Surrogate-model predictions

formula	method	remark	W_sep [J/m²]
perovskite Ti3AlC(111) deposited on orthorhombic CaTi2O4(010)	ML-predicted r2SCAN+rVV10	-	3.29
fcc Co(110) deposited on cubic SrF2(110)	ML-predicted r2SCAN+rVV10	this method failed a lab check: work of separation	0.54
rock-salt CdO(100) deposited on trirutile ZnSb2O6(100)	ML-predicted r2SCAN+rVV10	-	0.81
Zr(0001) coating on W-ended CuAl2-structured W2B(001)	ML-predicted r2SCAN+rVV10	this method has passed no lab check, and failed one on pairs that react	5.02
cubic PtSn2(111) deposited on cubic GaP(110)	ML-predicted r2SCAN+rVV10	this method failed a lab check: work of separation	0.86
rhombohedral CaPtF6(01-12) deposited on rhombohedral BaSiF6(11-20)	ML-predicted r2SCAN+rVV10	-	0.32
orthorhombic Pd2B(010) deposited on ε-Cu15Si4(100)	ML-predicted r2SCAN+rVV10	-	2.91
tetragonal CuGaSe2(101) deposited on tetragonal AgGaS2(101)	ML-predicted r2SCAN+rVV10	-	1.41